# A fitted model's guesses (not first-principles results)

When Mn6Al2Cu6AsS (P-3) is calculated with ML-r2SCAN meta-GGA, the unscreened plasma energy of free electrons is 2.55 eV.

When TbCrCl6 (P-6m2) is calculated with ML-r2SCAN+U+rVV10 shifted to the HSE06 gap, the birefringence at long wavelengths is 0.066.

We ran ML-r2SCAN meta-GGA on Y2Ir (Cmc21) and found that its absorption of a small sphere in water (700 to 1350 nm) is 5.91 μm²/μm³.

When B14H11N3S (C2) is calculated with ML-r2SCAN+rVV10 shifted to the HSE06 gap, the Abbe number is 21.0.

We ran ML-r2SCAN meta-GGA on Ca10La2Ga9Sb3 (P4/mmm) and found that its resistivity times mean free path is 46.7 ×10⁻¹⁶ Ω m².

We ran ML-r2SCAN+U on MoVO3 (Cmcm) (for T = 300 K) and found that its four phonon percent of heat carrying phonons scattering is 4.08.

We ran ML-r2SCAN with HSE06 band edges on V_Sn in SrSnS3 (Pnma) (in the growth regime where the defect forms most readily) (remark: further charges may be stable) and found that its formation energy with Fermi level at valence band top (charge 0) is 1.76 eV.

We ran ML-r2SCAN meta-GGA on V6SnSb (Pm-3) and found that its interband ε2 (2 eV) is 30.9.